At the ML-HSE06 level, interstitial Ca in monoclinic CaMg$_{5}$O$_{6}$ [C2/m] (remark: further charges may be stable) shows a transition level above valence band (+1/0) of 5.87 eV. According to ML-HSE06, O on P's site in RuP4 [P-1] (remark: further charges may be stable) has a transition level above valence band (+1/0) of 1.05 eV. According to ML-r2SCAN+rVV10 with HSE06 band edges, P on the Ca site in monoclinic ZnMnCaP$_{2}$ [P2$_{1}$/c] (remark: further charges may be stable) has a transition level above valence band (+1/0) of 0.53 eV. According to ML-DD-RSH-CAM, H in an interstitial position in orthorhombic SnAlF$_{7}$ [Cmcm] (remark: further charges may be stable) has a transition level above valence band (+1/0) of 8.19 eV.